compound, method, remark, CBO (AgNbO3 relative to KSbO3) [eV]
KSbO3/AgNbO3 heterojunction on a (001) SrZr0.75Sn0.25O3 substrate, an ML model of a dielectric-dependent hybrid+SOC, this method failed a lab check, 1.75